Estimated by a model fitted to DFT

β-Si₃N₄, P_N-Liᵢ complex by ML-predicted HSE06 (remark: shallow levels aren't counted) => (+2/+1) double donor level above the valence band 0.25 eV
rutile GeO₂ (P4₂/mnm), Ba_Ge-Ga_Ge complex by ML-estimated HSE06 (remark: shallow levels aren't counted) => (-1/-2) double acceptor level above the valence band 1.81 eV
3C-SiC (F-43m), Na on C's site next to Sb on Si's site by estimated HSE06 (remark: shallow levels aren't counted) => (+3/+2) triple donor level above the valence band 0.12 eV
cassiterite (SnO₂), Mo_Sn-Ta_Sn complex by ML-HSE06 (remark: shallow levels aren't counted) => (+3/+2) triple donor level above the valence band 1.71 eV
monoclinic HfO2 (P21/c), F on O's site next to interstitial Co by ML-predicted HSE06 (remark: shallow levels aren't counted) => (+4/+3) transition level above the valence band 1.06 eV
theta-Al₂O₃ (C2/m), v_Al-Crᵢ complex by estimated HSE06 (remark: shallow levels aren't counted) => (0/-1) acceptor level above the valence band 2.5 eV
monoclinic hafnium zirconium oxide (HfZrO₄) (Pc), Ag_Zr-Coᵢ complex, ordered alloy phase by estimated HSE06 (remark: shallow levels aren't counted) => (+3/+2) triple donor level above the valence band 0.54 eV
2H-MoS₂, Ta_Mo-Nᵢ complex by ML-predicted HSE06 (remark: shallow levels aren't counted) => (0/-1) acceptor level above the valence band 1.15 eV